| crystal | functional | shortest distance across [Å] |
|---|---|---|
| F-43m ZnS(110) on Pca21 ZrO2(100) | ML-r2SCAN+rVV10 | 2.00 |
| R-3m SrSn2As2(0001) on C2/m MgV2O6(001) | ML-r2SCAN+rVV10 | 2.95 |
| orthorhombic HfTe5(010)/rhombohedral RbLuS2(0001) | ML-r2SCAN+rVV10 | 3.69 |
| cubic Co2MnSi(110)/cubic BeS(110) | ML-r2SCAN+rVV10 | 2.18 |
| P4/mmm FePt(101) on P3121 AlAsO4(0001) | ML-r2SCAN+rVV10 | 1.94 |
| R-3m RbHoSe2(0001) on P4/nmm ThOS(001) | ML-r2SCAN+rVV10 | 3.42 |
| hexagonal Li3As(0001)/c-BN(110) | ML-r2SCAN+rVV10 | 2.05 |
| Fd-3m MgAl2O4(100) on P63/mmc InGaO3(11-20) | ML-r2SCAN+rVV10 | 1.84 |
| Fm-3m TiN(100) on Pnma Co2Si(001) | ML-r2SCAN+rVV10 | 1.85 |
| cubic SiC2N4(100)/orthorhombic Pb2OClF(010) | ML-r2SCAN+rVV10 | 2.00 |
| tetragonal V5Si3(110)/hexagonal MoSe2(0001) | ML-r2SCAN+rVV10 | 2.46 |
| orthorhombic GeSe(001)/rhombohedral GeSb2Te4(0001) | ML-r2SCAN+rVV10 | 3.32 |